Values estimated by a neural network for possibly hypothetical materials (not first-principles results):

Q: What does ML-DFT (r2SCAN) give for Y2Co2Cu(101) surface [Immm]?
A: The E_vac − EF is 2.96 eV.